Surrogate-model predictions

[ML-HSE06] silicon, Cr_i interstitial paired with an extra, interstitial Fe atom: binding energy of the pair in charge state 0 = 0.56 eV
[ML-predicted HSE06] α-Al2O3, nearest-neighbour configuration of an extra Co atom between lattice sites and the Si-on-Al substitution (remark: shallow levels aren't counted): 0/-1 transition level relative to the CBM (downward) = 1.19 eV
[ML-r2SCAN] HfSiO4 (I41/amd), As_O–V_O pair, q = +3, zircon-type: activation energy for migration = 2.87 eV
[ML-estimated HSE06] β-Ga2O3, niobium replacing a gallium atom beside carbon in place of one oxygen atom (remark: shallow levels aren't counted): +6/+2 ionization level above the VBM = 1.66 eV
[ML-predicted HSE06] cuprite Cu2O, defect pair of the vanadium interstitial and a S-on-O substitution: complex binding energy (S_O (q = 0) + vanadium_i (q = -1) -> (S_O–vanadium_i) (q = -1), positive means attraction) = 0.06 eV
[ML-predicted HSE06] bixbyite In2O3, one Ag atom in place of a host In atom and Ti substituting for In side by side: pair binding energy at total charge 0 = 0.69 eV
[estimated HSE06] 3C-SiC (F-43m), arsenic substituting for carbon paired with zirconium substituting for silicon: complex binding energy, As_C(+1) + Zr_Si(0) → As_C–Zr_Si(+1) = 0.07 eV
[ML-r2SCAN] ZrO2 (P42/nmc), migration of interstitial nickel, tetragonal, charge +3: diffusion barrier = 2.41 eV
[ML-estimated HSE06] In0.5Ga0.5As, with In and Ga in alternate (001) planes (the real alloy is mostly random), first-neighbour pair formed by one Li atom in place of a host In atom and a vacancy left by a missing In atom: binding energy of the -2 complex = 0.34 eV
[ML-HSE06] zinc-blende GaAs (F-43m), nearest-neighbour pair of a single Sc atom replacing Ga and Cu at a site normally held by Ga: binding energy with pair and constituents neutral = 0.05 eV
[estimated HSE06] monoclinic HfO2 (P21/c), Mg on the Hf site next to Mo on the Hf site: energy released by the reaction Mg_Hf(0) + Mo_Hf(+2) → Mg_Hf–Mo_Hf(+2) = 0.26 eV
[ML-predicted HSE06] wurtzite GaN (P63mc), single Na atom replacing Ga immediately neighbouring a single In atom replacing Ga (remark: shallow levels aren't counted): E(0/-1) − E_VBM = 0.62 eV
[ML-predicted HSE06] anatase (TiO2), Si on Ti's site next to a vacancy of Ti: binding energy (positive if they attract) (Si_Ti(0) + v_Ti(-4) → Si_Ti–v_Ti(-4)) = 0.46 eV
[ML-estimated HSE06] β-Si3N4, vacancy left by a missing N atom as a nearest neighbour of a vacancy on the N sublattice (remark: shallow levels aren't counted): 0/-1 charge-state transition energy above the VBM = 3.31 eV
[ML-r2SCAN] ZnSe, +1 state of Fe atom at an interstitial site, zinc-blende: migration barrier = 0.38 eV
[estimated r2SCAN] C (Fd-3m), O interstitial in charge state 0, diamond-cubic: migration barrier = 3.29 eV
[ML-HSE06] h-BN (P6_3/mmc), phosphorus at the boron position next to an interstitial vanadium atom: binding energy ((P_B–vanadium_i)^{+4} formed from P_B^{+2} + vanadium_i^{+2}, isolated defects minus complex) = -2.66 eV
[estimated r2SCAN] GeO2, Bi(i) in charge state +1, α-quartz: migration enthalpy = 0.82 eV
[ML-predicted HSE06] rhombohedral LaAlO3, Ba substituting for La in the first coordination shell of the Cd-on-Al substitution: binding energy (attraction positive) for Ba_La(0) + Cd_Al(+1) → Ba_La–Cd_Al(+1) = 0.34 eV
[surrogate HSE06] zinc-blende AlAs (F-43m), As on the Al sublattice in the first coordination shell of an interstitial Cl atom (remark: shallow levels aren't counted): thermodynamic +1/-1 level above the valence band = 1.43 eV
[surrogate HSE06] zincite (ZnO), single B atom replacing Zn and the Mo-on-Zn substitution side by side (remark: shallow levels aren't counted): (+4/+3) level measured from the valence band maximum = 0.57 eV
[surrogate HSE06] bulk 2H-WSe2, complex of a single Be interstitial and one Cr atom in an interstitial position at nearest-neighbour separation: binding energy for E_F pinned at the valence band's top = -1.3 eV
[estimated HSE06] crystalline InGaZnO4, with Ga and Zn ordered in rows, Ge_Zn-O_i complex (remark: shallow levels aren't counted): ε(+2/0) − E_V = 1.84 eV
[surrogate r2SCAN] MoS2 (P63/mmc), W_int(0), bulk 2H: hopping barrier for long-range diffusion = 1.44 eV